Compound & Space group & Theory & Birefringence \\
\hline
K3LiCa3B11H43 & Pnma, No. 62 & ML-r²SCAN & 0.004 \\
Gd(OH)2Br & P21/m, No. 11 & ML-r²SCANh, of the electrons alone, at long wavelengths & 0.073 \\
Mn2HfWO6 & P21/c, No. 14 & ML-HSE06, of the electrons alone, at long wavelengths & 0.073 \\
RbVTe2S7 & C2 & ML-r²SCAN and HSE06 & 0.779 \\
CsF & Fm-3m & ML-r²SCAN & 0.001 \\
Hf3SnO8 & I-42m & ML-r²SCAN, of the electrons alone, at long wavelengths & 0.097 \\
Rb4CaMg3F12 & R-3m, No. 166 & ML-r²SCAN & 0.000 \\
Na2PtS2 & Cmc21, No. 36 & ML-r²SCAN & 0.800 \\
AgAu(OH)2 & Pca21, No. 29 & ML-HSE & 0.219 \\
BaSr8Ca3TiGe3O20 & P4/ncc & ML-r²SCAN & 0.013 \\
niobium oxide triiodide (NbOI3) & C2, No. 5 & ML-HSE & 0.326 \\
In2SiS5 & P3m1 & ML-HSE06, of the electrons alone, at long wavelengths & 0.205 \\
PtP2S6 & C2 & ML-HSE & 0.841 \\
Ba3Ra3Sr4Ca2S12 & R-3m & ML-r²SCAN and r²SCAN+rVV10 & 0.008 \\
KP4N7 & Pnma, No. 62 & ML-HSE & 0.040 \\
Rh2P2O7F2 & R-3 & ML-r²SCAN, of the electrons alone, at long wavelengths & 0.114 \\
CaMoInO6 & C2/c, No. 15 & ML-r²SCAN+U and HSE06 & 0.474 \\
Y2Hf2S7 & Fd-3m, No. 227 & ML-HSE & 0.000 \\
PbAl2S3 & P-31m, No. 162 & ML-r²SCAN & 0.282 \\
AgCdGaTe3 & Cc, No. 9 & ML-r²SCANh, of the electrons alone, at long wavelengths & 0.041 \\
In4Sn3O12 & P-1, No. 2 & ML-r²SCAN & 0.032 \\
DyMnIn2O8 & P-1, No. 2 & ML-HSE & 0.509 \\
AcMoO4 & P4/nbm, No. 125 & ML-r²SCAN+U and HSE06 & 0.041 \\
Li3TeMoO2F9 & P4/mmm, No. 123 & ML-HSE & 0.094 \\